Estimates, from a fitted model

ML-estimated band gap E_g [eV]:
SbH12C6Te2Br3 2.25
K3Er2I9 3.61
CsCe2Cu0.85Zn0.15O4 2.53
KLaGeSe4 (P2_1, #4) 2.46
Sr0.2Pb0.8Se 0.69
Er0.7LiO2Tl0.3 3.66
Al0.2Ga0.8S 2.67
CdZnPN3 2.93